Surrogate-model predictions

SnTe(110)/Li2AgSb(110) stack by ML-predicted r2SCAN+rVV10 → work per unit area to separate the interface into two free surfaces 0.89 J m-2
SrN2O6(100)/MoO3(100) stack by ML-predicted r2SCAN+rVV10 → work per unit area to separate the interface into two free surfaces 0.23 J m-2
Fm-3m Ca(100) on P6222 NbSi2(10-10) by ML-predicted r2SCAN+rVV10 → work per unit area to separate the interface into two free surfaces 2.24 J m-2
TaN(11-20) (P-6m2)/AlB2-type YSi2(10-11) stack by ML-predicted r2SCAN+rVV10 → work per unit area to separate the interface into two free surfaces 2.68 J m-2
FeCo(110)/AlB2-type YSi2(10-10) stack by ML-predicted r2SCAN+rVV10 → work per unit area to separate the interface into two free surfaces 3.26 J m-2
P4/nmm LaOF(001) on Pm-3m BaZrO3(100) by ML-predicted r2SCAN+rVV10 → work per unit area to separate the interface into two free surfaces 1.72 J m-2
Ba2MgWO6(111)/SnNb2O6(100) stack by ML-predicted r2SCAN+rVV10 → work per unit area to separate the interface into two free surfaces 1.18 J m-2
Hf5Si3(10-10)/La3TaO7(001) stack by ML-predicted r2SCAN+rVV10 (remark: this method failed a lab check: work of separation) → work per unit area to separate the interface into two free surfaces 1.97 J m-2
RbN3(112)/HfSiO4(110) stack by ML-predicted r2SCAN+rVV10 → work per unit area to separate the interface into two free surfaces 0.61 J m-2
Fd-3m Si(100) on I41/a BaMoO4(001) by ML-predicted r2SCAN+rVV10 → work per unit area to separate the interface into two free surfaces 1.11 J m-2
SrGa4(101)/Zr3AlN(001) stack by ML-predicted r2SCAN+rVV10 → work per unit area to separate the interface into two free surfaces 2.59 J m-2
VB(001)/SrMg2As2(0001) stack by ML-predicted r2SCAN+rVV10 (remark: this method failed a lab check: work of separation) → work per unit area to separate the interface into two free surfaces 2.01 J m-2
P3112 V6C5(0001) on R-3c Ga2O3(0001) by ML-predicted r2SCAN+rVV10 (remark: this method failed a lab check: work of separation) → work per unit area to separate the interface into two free surfaces 1.73 J m-2
TaP(001)/Re(10-10) stack by ML-predicted r2SCAN+rVV10 → work per unit area to separate the interface into two free surfaces 5.59 J m-2
WSi2(001)/Zr5Ge3(10-10) stack by ML-predicted r2SCAN+rVV10 → work per unit area to separate the interface into two free surfaces 4.17 J m-2
Rh(111)/fluorite-type CeO2(110) interface by ML-predicted r2SCAN+rVV10 (remark: this method failed a lab check: a work of adhesion's change between two substrates) → reversible work per unit area to separate the interface into two free surfaces 1.64 J m-2